# Values estimated by a neural network for materials that may not exist

We ran ML-HSE06 on the (010) facet of strontium cobalt niobium oxide (Sr$_{3}$CoNbO$_{7}$) in #8 (from the bulk band edges) and found that its ionization energy is 6.08 eV.

We ran ML-HSE06 on the (10$\bar{1}$10) facet of thallium actinium sulfide (TlAcS$_{2}$) in #166 (from the bulk band edges) and found that its ionization energy is 4.75 eV.

We ran ML-r²SCAN on the (100) facet of sodalite-type Mg$_{4}$P$_{6}$N$_{12}$S (from the bulk band edges) and found that its ionization energy is 6.39 eV.

When the (010) facet of barium scandium indium telluride (Ba$_{2}$ScInTe$_{5}$) in #36 (from the bulk band edges) is calculated with ML-r2SCAN+rVV10, the ionization energy is 5.59 eV.